Machine-learning estimates, not calculations

[ML-r2SCAN+rVV10] hexagonal WB2(10-12)/tetragonal PbF4(001) interface (remark: this method failed a lab check: work of separation): work of separation = 3.5 J/m²
[ML-r2SCAN+rVV10] tetragonal Mo3B2(110)/cubic CoSi2(111) interface: work of separation = 4.4 J/m²